Compound  Functional  Remark  Barrier height for electrons going from LaSc0.5In0.5O3 to Ba0.5Pb0.5ZrO3 [eV]
LaScxIn1−xO3 (x = 0.5)/BaxPb1−xZrO3 (x = 0.5) heterojunction, pseudomorphic on K0.5Ag0.5Ta0.75Sb0.25O3(001)  an ML model of a dielectric-dependent hybrid + SOC  this method failed a lab check  -1.8